# Neural-network predictions for known or invented materials (not simulated directly)

Q: What does ML-r²SCAN give for the (010) surface of SrInNbO5 [C2/c]?
A: The valence band maximum below the vacuum level is 6.1 eV.

Task: estimate the ML-r²SCAN result for the (11-20) surface of BaAu2Sn [R-3m].
Answer: specific surface energy 0.6 J/m2

Task: estimate the ML-r2SCAN+rVV10 result for bilayer AgAs (remark: this method failed a lab check).
Answer: W_sep 0.42 J/m2

Task: estimate the ML-r²SCAN result for YScZrO5 [P1].
Answer: m_h 4 m0

Task: estimate the ML-PBEsol result for Zr2IrCu [Fm-3m].
Answer: modulus of elasticity in shear 38 GPa

Task: estimate the ML model of the study of a defect (r2SCAN, against HSE06's band edges, with one trapped carrier's self-interaction removed) result for a copper interstitial in magnesium molybdate [C2/m] (remark: further charges may be stable).
Answer: formation energy of the defect with the Fermi level at mid-gap, under growth conditions that favour it 0.8 eV

Task: estimate the ML-r2SCAN+rVV10 result for amorphous Nb48Al33Zr12Si7 oxide (remark: a learned potential made the glass).
Answer: ρ 4.1 g/cm3

Task: estimate the ML-r2SCAN with HSE06 band edges result for CaGe/BeTe(001) (remark: this method failed a lab check).
Answer: Schottky barrier to the conduction band 1.3 eV

Q: What does ML-r2SCAN+rVV10 with HSE06 band edges give for Ir(001)/ZnAl2O4(001)?
A: The Schottky barrier to the conduction band is 3.0 eV.

Task: estimate the ML-r²SCAN result for the HgCd7O8 (30-31) surface [P-6m2].
Answer: specific surface energy 0.8 J/m2

Task: estimate the ML-HSE06 result for SiAlON glass (28.9 at.% Si, 7.7 at.% Al, 51.3 at.% O and 12 at.% N) (remark: a learned potential made the glass).
Answer: predicted E_g (with band tails) 5.0 eV

Task: estimate the ML-r2SCAN+U result for the Mg2MnHfO6 (2-1-16) surface [R3].
Answer: specific surface energy 1.7 J/m2